# Properties predicted by machine learning for real and hypothetical materials (not first-principles results)

hexagonal AuSn (10-11)/orthorhombic SrSnO$_{3}$ (010) Schottky contact / ML-r²SCAN+rVV10 with HSE06 band edges (remark: this method failed a lab check) / Φ$_{Bp}$ 2.9 eV
cubic MgAg (110)/orthorhombic As$_{2}$O$_{5}$ (100) Schottky contact / ML-r²SCAN+rVV10 with HSE06 band edges (remark: this method failed a lab check) / Φ$_{Bp}$ 3.9 eV
Fm-3m Al(100) on Ia-3 Sc2O3(100) / ML-r²SCAN+rVV10 with HSE06 band edges (remark: this method failed a lab check) / Φ$_{Bp}$ 4.4 eV
hexagonal Mo$_{2}$GaC (0001)/tetragonal CdSiAs$_{2}$ (110) Schottky contact / ML-r²SCAN+rVV10 with HSE06 band edges (remark: this method failed a lab check) / Φ$_{Bp}$ 0.9 eV
rhombohedral PdCoO$_{2}$ (01-12)/cubic CdF$_{2}$ (110) Schottky contact / ML-r²SCAN+rVV10 with HSE06 band edges (remark: this method failed a lab check) / Φ$_{Bp}$ 4.7 eV
rhombohedral As (0001)/NaCl-type KH (110) Schottky contact / ML-r²SCAN+rVV10 with HSE06 band edges (remark: this method failed a lab check) / Φ$_{Bp}$ 1.7 eV
Pm-3m SrTl(111) on P63/mmc InSe(0001) / ML-r²SCAN+rVV10 with HSE06 band edges (remark: this method failed a lab check) / Φ$_{Bp}$ 0.8 eV
P63/mmc Mg(10-10) on P-3m1 La2O3(0001) / ML-r²SCAN+rVV10 with HSE06 band edges (remark: this method failed a lab check) / Φ$_{Bp}$ 4.0 eV
Mn5Si3-type Ti$_{5}$Si$_{3}$ (10-10)/cubic Rb$_{2}$O (100) Schottky contact / ML-r²SCAN+rVV10 with HSE06 band edges (remark: this method failed a lab check) / Φ$_{Bp}$ 1.3 eV
Pa-3 CuS2(100) on P63/mmc LiO(10-10) / ML-r²SCAN+rVV10 with HSE06 band edges (remark: this method failed a lab check) / Φ$_{Bp}$ 0.8 eV
trigonal Sb$_{2}$Te (0001)/monoclinic Ba$_{2}$TiO$_{4}$ (10-1) Schottky contact / ML-r²SCAN+rVV10 with HSE06 band edges (remark: this method failed a lab check) / Φ$_{Bp}$ 2.7 eV
R-3m Bi(0001) on Fm-3m SrO(100) / ML-r²SCAN+rVV10 with HSE06 band edges (remark: this method failed a lab check) / Φ$_{Bp}$ 1.6 eV
face-centered cubic Rh (100)/monoclinic Cu$_{2}$SiSe$_{3}$ (010) Schottky contact / ML-r²SCAN+rVV10 with HSE06 band edges (remark: this method failed a lab check) / Φ$_{Bp}$ 0.8 eV
P-3m1 Sb2Te(0001) on Fm-3m K2Pt(111) / ML-r²SCAN+rVV10 with HSE06 band edges (remark: this method failed a lab check) / Φ$_{Bp}$ 0.5 eV
hexagonal YSi$_{2}$ (10-10)/FeAl$_{2}$O$_{4}$ (100) (Fd-3m) Schottky contact / ML-r²SCAN+rVV10 with HSE06 band edges (remark: this method failed a lab check) / Φ$_{Bp}$ 1.7 eV
Fd-3m YPt2(110) on Fm-3m MgO(100), fit 2 / ML-r²SCAN+rVV10 with HSE06 band edges (remark: this method failed a lab check) / Φ$_{Bp}$ 3.7 eV